These calculated values have been blurred a little, so none is exact

zinc blende SiC, H_i-O_C by approximate HSE06 → ε(3+/+) − E_v 0.46 eV
HfO2 [Pca2_1], V_O-N_O by approximate HSE06 (remark: a level of N_O–v_O may be missing) → E_bind (isolated defects minus complex) for (N_O-V_O)⁺ from N_O⁻ + V_O²⁺ 0.6 eV
α-Al2O3 [R-3c], Hf on Al's site next to Y on Al's site by approximate HSE06 → E_bind (isolated defects minus complex) for (Hf_Al-Y_Al)⁰ from Hf_Al⁰ + Y_Al⁰ 0.8 eV
wurtzite AlN, Si_Al-Ga_Al by approximate HSE06 → E_bind (isolated defects minus complex) for (Ga_Al-Si_Al)⁻ from Ga_Al⁰ + Si_Al⁻ 0.33 eV
diamond cubic Si [Fd-3m], Fe_i-Ga_Si by approximate HSE06 → ε(+/0) − E_v 0.13 eV
alpha-quartz SiO2 [P3_221], F_i-Zr_Si by approximate HSE06 (remark: Zr_Si–F_i can rearrange into a lower defect) → ε(0/−) − E_v 1.97 eV
monoclinic ZrO2, point defect Si_Zr by approximate HSE06 → ε(0/−) − E_v 5.2 eV